Within ML-DFT-r2SCAN, BeNi2O3 [Immm] is found to have a hole mass of 1.43 m_e. Within ML-r²SCAN+rVV10, Y10Si2BiTe3Se4 [C2/m] is found to have a formation energy of -1.66 eV/atom. the MoS2 monolayer–amorphous Be0.8Nd0.2N2.2 interface was studied in ML-r²SCAN with hybrid band edges (remark: a learned potential made the glass; this method failed a lab check; 4f levels left out), where its electron barrier equals 1.95 eV. Within ML-r²SCAN+rVV10 with HSE06 band edges, half-Heusler NdPdBi(110)/orthorhombic MgSiN2(010) (remark: 4f levels left out) is found to have a valence offset (film less substrate) of 2.93 eV. magnesium gallium selenide [I-4] was studied in ML-r²SCAN+rVV10, where its mean lattice thermal conductivity with one isotope of each element at 300 K by the Boltzmann equation in r2SCAN equals 7.0 W/(m K). a HfSi/amorphous ZrO2 stack was studied in ML-DFT-r2SCAN (remark: a learned potential made the glass; this method failed a lab check), where its effective work function equals 3.77 eV. A Be-on-Ga substitution in ordered GaSb0.75As0.25 [P-43m] was studied in an ML model of the study of a defect (r²SCAN+rVV10, against HSE06's band edges) (remark: further charges may be stable), where its defect's formation energy in mid-gap, under the growth that favours it equals 0.23 eV. The (10-1) surface of SnPtIrSiSb [P2_1/c] was studied in ML-r²SCAN+rVV10, where its work function equals 4.67 eV.